Estimates from a network trained on simulations for possibly hypothetical materials (not calculations):

Calculations on P63mc CdSe(11-20) on Fm-3m BaS(100) with ML-r²SCAN+rVV10 (remark: this method failed a lab check) yield a work of separation of 0.48 J/m².
Calculations on Fm-3m CaF2(110) on Pnma CsTeBr3(010) with ML-r²SCAN+rVV10 with HSE06 band edges yield a valence offset (film less substrate) of -3.42 eV.
With ML-r²SCAN+rVV10 with HSE06 band edges, we obtain for a film of rock-salt lithium iodide (110) on kesterite CZTS(001) a valence offset (film less substrate) of -1.10 eV.
With ML-r²SCAN+rVV10, we obtain for LiCuSiS$_{3}$ (space group P4$_{2}$/mnm) an electron effective mass of 0.87 m_e.
With ML-HSE06+D3, we obtain for BaCdSbF (space group P4/nmm) an estimated band gap of 0.86 eV.
Calculations on NbRu$_{3}$ (space group Pm-3m) with ML-r2SCAN yield a resistivity at 300 K of 13.0 μΩ cm.
With ML-r²SCAN+rVV10, we obtain for amorphous HfGeSbSe (atomic ratio Hf:Ge:Sb:Se = 46:16:20:18) (remark: a learned potential made the glass) a density of 9.82 g/cm³.
With ML-r2SCAN, we obtain for Sr$_{5}$Cu$_{2}$Ga (space group I4/mcm) a shear modulus of 12.4 GPa.